{"formula": "hexagonal Mg(0001)/trigonal Ho2O2Se(0001) interface", "xc": "ML-r2SCAN+rVV10", "remark": "this method failed a lab check", "ideal work of separation (W_sep) [J/m^2]": 0.64}
{"formula": "Ba2MgRh4V3", "sg": "P-4m2", "xc": "ML-r²SCAN", "bulk modulus B0 [GPa]": 78}
{"formula": "AlP(110) surface", "sg": "No. 216", "xc": "ML-RPBE", "energy of chlorine adsorption with the revised Perdew–Burke–Ernzerhof (RPBE) functional [eV]": -0.42}
{"formula": "tetragonal LaCuOS(001)/cubic CsPbF3(100) heterojunction", "xc": "ML-r2SCAN+rVV10 with HSE06 band edges", "ΔEv (LaCuOS relative to CsPbF3) [eV]": 0.73}